Estimates, from a fitted model

compound | ML-estimated volume per atom [Å³]
Rb2Li2SiO4: 14.32
hexagonal EuRbSb (P63/mmc, hexagonal): 40.0
Cs3P2S11: 30.3
Y4Sn9Pd4: 22.4
AgRhF6: 13.55
monoclinic Ca2HoRuO6 (P21/c, monoclinic): 12.63
CaZn2F6: 12.74
BaRbF3: 22.0
TiH4O2F3: 9.68
CsTcO4: 20.6
Cs1.9Rb0.1AgBr3: 38.5
AsCaSn: 26.7
H8PdC2N2O3: 9.32
LuFeO: 13.71
Tl2Co15S19: 16.26
monoclinic H6SrC4S6 (P21/c, monoclinic): 15.53